Estimated by a model fitted to DFT

| Formula | Space group | Case | Theory | Remark | Result |
|---|---|---|---|---|---|
| monoclinic ZrO2 | P2_1/c | Zr-site Nb adjacent to Cu in an interstitial position | ML-HSE06 | shallow levels aren't counted | transition level below conduction band (+4/+3) 4.77 eV |
| monoclinic HfO2 | - | O-site Se adjacent to Ni in an interstitial position | ML-predicted HSE06 | shallow levels aren't counted | transition level above valence band (+4/+2) 1.35 eV |
| α-quartz SiO2 | - | O-site C adjacent to a Si vacancy | estimated HSE06 | - | binding energy (positive if they attract) (C_O(+1) + v_Si(0) → C_O–v_Si(+1)) 8.92 eV |
| 4H-SiC | - | C-site N adjacent to Be in an interstitial position | ML-estimated HSE06 | - | binding energy (positive if they attract) (N_C(+1) + Be_i(0) + e⁻ → N_C–Be_i(0)) 0.42 eV |
| beta-Ga2O3 | C2/m | Li on Ga's site next to Nb on Ga's site | ML-estimated HSE06 | - | binding energy (positive if they attract) (Li_Ga(-1) + Nb_Ga(+2) → Li_Ga–Nb_Ga(+1)) 1.38 eV |
| rhombohedral LaAlO3 | R-3c | La-site Zn adjacent to Na in an interstitial position | ML-predicted HSE06 | - | binding energy (positive if they attract) (Zn_La(-3) + Na_i(+1) → Zn_La–Na_i(-2)) 1.24 eV |
| diamond-cubic Si | - | diffusion of the Y_Si-V_Si complex, charge state +1 | surrogate HSE06 | - | migration barrier 2.33 eV |
| wurtzite GaN | P63mc | Ge on Ga's site next to interstitial Be | estimated HSE06 | - | binding energy (positive if they attract) (between neutral defects) 0 eV |
| zinc-blende GaAs | F-43m | Ga-site Li adjacent to H in an interstitial position | ML-predicted HSE06 | - | binding energy (positive if they attract) (Li_Ga(-2) + H_i(+1) → Li_Ga–H_i(-1)) 1.35 eV |
| B4 ZnO | - | Zn-site P adjacent to an O vacancy | estimated HSE06 | - | binding energy (positive if they attract) (P_Zn(+3) + v_O(+2) → P_Zn–v_O(+5)) -2.07 eV |
| ordered Hf0.5Zr0.5O2 | Pc | Zr-site Cd adjacent to Hf-site La, an ordered alloy | estimated HSE06 | - | binding energy (positive if they attract) (Cd_Zr(0) + La_Hf(+1) → Cd_Zr–La_Hf(+1)) 0.91 eV |
| alpha-Al2O3 | R-3c | Al-site Lu adjacent to an Al vacancy | estimated HSE06 | - | binding energy (positive if they attract) (Fermi level at mid-gap) 0.59 eV |